indium titanate (111) [Cmcm], from the bulk band edges by ML-HSE => valence band maximum below the vacuum level 7.58 eV
amorphous 38La2O3·38Nb2O5·24Ta2O5 by ML-r²SCAN with HSE06's shift (remark: a learned potential made the glass; this method failed a lab check) => estimated Tauc band gap 4.62 eV
H-terminated diamond (001) contacted by ScAl3 by ML-r²SCAN with HSE06 band edges (remark: this method failed a lab check) => n-type Schottky barrier 4.77 eV
TaZr11Te16 [C2/m] by ML-r²SCAN => elastic shear modulus 38.1 GPa
Cs8Se (310) [I4/m] by ML-r²SCAN => work function φ 1.84 eV
Au (111)–ThO2 (111) interface by ML-r²SCAN+rVV10 with HSE06 band edges => n-type Schottky barrier 3.35 eV
NaLi2ScI6 [C2] by ML-r²SCAN+rVV10 => bulk modulus K 16.2 GPa
Pnma Ca2Si(100) on Pnma BaZnGe(100) by ML-r²SCAN+rVV10 with HSE06 band edges => band offset VBM(Ca2Si) − VBM(BaZnGe) -0.04 eV
InGa3As4 [P-43m], As self-interstitial by ML-r²SCAN+rVV10 with HSE06 band edges (remark: further charges may be stable) => (+/0) donor level above the valence band 0.75 eV
In5Hg3Sb3Mo6Se15 [P-3m1], Se vacancy by ML-HSE (remark: further charges may be stable) => (+/0) donor level above the valence band 0.39 eV
YAl7N8 [Cm] by ML-r²SCAN => mean linear CTE at room temperature 3.5 ×10⁻⁶ K⁻¹
Fe (110)–zinc blende-structured SiC (110) interface by ML-r²SCAN+rVV10 (remark: this method failed a lab check) => interfacial work of separation 3.82 J/m2
interface between Nb3W and amorphous ZrO2, with 7 O/nm² at the interface by ML-r²SCAN (remark: a learned potential made the glass; this method failed a lab check) => EWF 4.13 eV
Ge2SiSb3 (001) [C2/m] by ML-r²SCAN => valence band maximum below the vacuum level 4.89 eV
TiAlVSi3PdW [Cmm2] by ML-r²SCAN => mean linear CTE at room temperature 8.3 ×10⁻⁶ K⁻¹
Ba16NiGe16Ga15 [P3m1] by ML-r²SCAN => elastic shear modulus 31.0 GPa
interface of In0.5Ga0.5As0.5P0.5 with Al0.125Ga0.875As0.375Sb0.625 grown on In0.625Al0.375As(001) by ML-HSE06 + spin-orbit coupling (remark: this method failed a lab check) => band offset CBM(Al0.125Ga0.875As0.375Sb0.625) − CBM(In0.5Ga0.5As0.5P0.5) 0.37 eV
amorphous In57Zr18La17Y8 oxide by ML-r²SCAN+rVV10 (remark: a learned potential made the glass) => formation energy -2.66 eV per atom
HfMoPdAu [Pmm2] by ML-r²SCAN => bulk modulus K 195 GPa
SrMgBe2ZnAs4 [P-1] by ML-r²SCAN => electronic dielectric constant 11.4
InAs (001) contacted by V2Ga5 by ML-r²SCAN => interface energy E_int 1.02 J/m2
SrPa6Nb2Cd6O27 [C2] by ML-HSE => estimated bandgap energy 4.38 eV
amorphous 78GeO2·12SiO2·10PbO by ML-r²SCAN (remark: a learned potential made the glass) => static relative permittivity εr 6.81
amorphous Si0.69Mg0.22Y0.09O0.941N0.529 by ML-r²SCAN (remark: a learned potential made the glass) => estimated E_gap (incl. tail states) 3.48 eV
Ca8GaFe8B7O32 [Pm-3m], migration of the Ca vacancy, ion charge: 2, path: the easiest by ML-r²SCAN on a learned potential's paths => activation energy for migration 2.00 eV
MgNi2N2 (110) [Ibca] by ML-r²SCAN => surface energy γ 1.03 J/m2
Nb3Ge on InAlP2(110) by ML-r²SCAN with HSE06 band edges (remark: this method failed a lab check) => n-type Schottky barrier 0.98 eV
PbSn0.75Ti0.25O3/KTa0.75Nb0.25O3 on SrTiO3(001) by an ML model of a dielectric-dependent hybrid + spin-orbit coupling (remark: this method failed a lab check) => band offset VBM(PbSn0.75Ti0.25O3) − VBM(KTa0.75Nb0.25O3) 0.88 eV
Fe5O8 (010) [Cmc21] by ML-r²SCAN => surface energy γ 0.84 J/m2
Cu15AuB16S32 [P-4] by ML-r²SCAN => estimated bandgap energy 1.76 eV
BiSn4PTe4 (100) [I4] by ML-RPBE => RPBE adsorption energy of CO -0.01 eV
LiHg2InS4 [I-42m] by ML-r²SCAN and r²SCAN+rVV10 => electronic dielectric constant 6.45